NaLiRh12 [Immm] by ML-r²SCAN → shear modulus G 92 GPa